Estimated by a model fitted to DFT

## 4H-silicon carbide, Cu_i–H_i
ML-predicted HSE06 results
remark: shallow levels aren't counted
trap level Et − Ev (2+/0): 1.14 eV

## HfSiO4 (I41/amd), Cd on Si's site next to F on O's site
ML-estimated HSE06 results
remark: shallow levels aren't counted
trap level Et − Ev (2+/+): 0.2 eV